Throughout this document, values are a machine-learned model's estimates of what the named functional would produce, not calculations or measurements. Some random noise has been added.

Here the relaxed work of separation (impurity left on the energetically preferred surface) for a layer of Rh(111) on a substrate of ZrSiO4(100) (zircon structure) with 10.1 atoms of B per square nanometre sandwiched between them (remark: this method failed a lab check: a work of adhesion's change between two substrates) is given by ML-r2SCAN+rVV10 as 0.68 J/m².
[ML-r2SCAN] The interfacial work of separation for a layer of RuAl(110) on a substrate of ruthenium diboride-type RuB2(210) with a sheet density of 6.0e14 F atoms per cm² sandwiched between them (remark: not checked against measurements) is about 1.6 J/m².
The short answer is that the ML-r2SCAN relaxed separation work (lower of the values for leaving the impurity on the film or on the substrate) for Rh(001) bonded to spinel-type ZnAl2O4(001) with 9.2e14 atoms/cm² of Mn in between (remark: not checked against measurements) is 1.8 J/m2.
The ML-r2SCAN result for the work of adhesion (energy per area to part the interface into relaxed surfaces, leaving the impurity where the energy is lower) of the TiN(001)-on-caesium chloride-type RuSi(110) interface carrying F at an areal density of 11.1 nm^-2 (remark: not checked against measurements) is about 0.72 J/m².
With exchange and correlation described by ML-r2SCAN, the relaxed separation work (lower of the values for leaving the impurity on the film or on the substrate) for the TiN(001)/MoB(112) (α-MoB structure) boundary decorated with N at a coverage of 0.39 ML (remark: not checked against measurements) is 1.33 J/m².
Question: For Bi(0001)/MnP-type NiSi(111) with 11.4 atoms of S per square nanometre between film and substrate (remark: not checked against measurements), what is the work of separation in ML-r2SCAN? Answer: 0.0 J/m².
The value we adopt for the ML-r2SCAN+rVV10 relaxed adhesion energy (work per area to split the interface, minimized over which surface keeps the impurity) of wurtzite-type ZnO(10-10) covered first with 3.0 atoms/nm² of C and then with Ir(111) (remark: this method failed a lab check: a work of adhesion's change between two substrates) is about 1.8 J/m2.
In ML-r2SCAN+rVV10, the relaxed interfacial work of separation associated with Au(111) on TaSi2(10-11) (C40 structure) with 1.8e14 C atoms per square centimetre between them (remark: this method has passed no lab check, and failed one on pairs that react) is about 2.37 J/m².
Here the impurity-modified work of separation for Cu(111) in contact with Si-ended X1 oxyorthosilicate-type La2SiO5(010) across an interface containing C impurities at 3.2e14 cm⁻² (remark: this method failed a lab check: a work of adhesion's change between two substrates) is given by ML-r2SCAN+rVV10 as 0.95 J/m2.
The ML-r2SCAN prediction for the relaxed work of separation (impurity left on the energetically preferred surface) of a film of NiAl(110) on NbN(001) (rock salt structure) with 1.0e15 H atoms per square centimetre at the interface (remark: not checked against measurements) is about 0.4 J/m2.
When the Os(0001)/MoN(0001) (δ-MoN structure) boundary decorated with 10.6 atoms of S per square nanometre (remark: this method has passed no lab check, and failed one on pairs that react) is treated with ML-r2SCAN+rVV10, the relaxed separation work is about 1.18 J/m2.
Within ML-r2SCAN, the work of separation (relaxed separated slabs minus the joined interface, per unit area, with the impurity on its preferred side) for an overlayer of Na(110) on Ru-ended RuSi(111) (caesium chloride structure) with 10.9 atoms of Cl per square nanometre at the buried interface (remark: not checked against measurements) comes to 0.7 J/m2.
For In(101) in contact with polar orthorhombic hafnia-type HfO2(100) across an interface containing Mn impurities at 4.0e14 cm⁻² (remark: not checked against measurements), the relaxed work of adhesion expected from ML-r2SCAN is 0.5 J/m².
